Within ML-DFT-r2SCAN, In and Cu on each other's sites in In3Cu5 (space group P4/mmm) (charge: 0) is found to have a ΔE for site exchange of a nearby atom pair of 0.54 eV.

The tungsten–platinum anti-site defect pair in tetragonal ZrPt3W7 intermetallic (space group I4mm, #107) (charge: 0) was studied in ML-DFT-r2SCAN, where its ΔE for site exchange of a nearby atom pair equals 0.65 eV.

Within ML-r2SCAN+rVV10, the copper–zinc anti-site defect pair in tetragonal ZnCu2SiTe4 (space group I-42m, #121) (charge: 0) is found to have a ΔE for site exchange of a nearby atom pair of 0.14 eV.

The phosphorus–nickel anti-site defect pair in orthorhombic Ni5AlP2 (nickel aluminum phosphide) (space group Immm, #71) (charge: 0) was studied in ML-DFT-r2SCAN, where its ΔE for site exchange of a nearby atom pair equals 2.33 eV.

Cu and Pt on each other's sites in Ti4Pt3Cu (space group R-3m) (charge: 0) was studied in ML-DFT-r2SCAN, where its ΔE for site exchange of a nearby atom pair equals -0.12 eV.

The niobium–chromium anti-site defect pair in cubic Cr7NbN8 (chromium niobium nitride) (space group Fm-3m, #225) (charge: 0) was studied in ML-DFT-r2SCAN, where its ΔE for site exchange of a nearby atom pair equals 0.33 eV.

Within ML-DFT-r2SCAN, the germanium–tungsten anti-site defect pair in tetragonal W5Ge3 (tungsten germanide) (space group I4/mcm, #140) (charge: 0) is found to have a ΔE for site exchange of a nearby atom pair of 1.42 eV.

Within ML-DFT-r2SCAN, the silver–magnesium anti-site defect pair in tetragonal ordered Mg0.5Hg0.5Ag (space group I-4m2, #119) (charge: 0) is found to have a ΔE for site exchange of a nearby atom pair of 0.19 eV.

The cobalt–aluminum anti-site defect pair in tetragonal CoAl3 intermetallic (space group P42/mnm, #136) (charge: 0) was studied in ML-DFT-r2SCAN, where its ΔE for site exchange of a nearby atom pair equals 2.33 eV.

Within ML-DFT-r2SCAN, the aluminum–gallium anti-site defect pair in monoclinic ordered Ga0.125Al0.875N (space group Cm, #8) (charge: 0) is found to have a ΔE for site exchange of a nearby atom pair of -0.18 eV.

The bismuth–aluminum anti-site defect pair in mullite-type Al4Bi2O9 (charge: 0) was studied in ML-DFT-r2SCAN, where its ΔE for site exchange of a nearby atom pair equals 3.50 eV.

Within ML-DFT-r2SCAN, the lanthanum–sulfur anti-site defect pair in triclinic CrLa6Ge2S14 (space group P1, #1) (charge: 0) is found to have a ΔE for site exchange of a nearby atom pair of 5.37 eV.

The tungsten–cobalt anti-site defect pair in tetragonal W2CoIr9 intermetallic (space group P4/mmm, #123) (charge: 0) was studied in ML-DFT-r2SCAN, where its ΔE for site exchange of a nearby atom pair equals 0.39 eV.

The gallium–praseodymium anti-site defect pair in rhombohedral Pr4U4V3Ga3 intermetallic (space group R-3m, #166) (charge: 0) was studied in ML-r2SCAN+rVV10, where its ΔE for site exchange of a nearby atom pair equals 1.37 eV.

The aluminum–protactinium anti-site defect pair in hexagonal Pa4Al3 intermetallic (space group P6/mmm, #191) (charge: 0) was studied in ML-DFT-r2SCAN, where its ΔE for site exchange of a nearby atom pair equals 1.21 eV.

C and H on each other's sites in C7H9N2NaO6 (space group P-1) (charge: 0) was studied in ML-DFT-r2SCAN, where its ΔE for site exchange of a nearby atom pair equals 1.18 eV.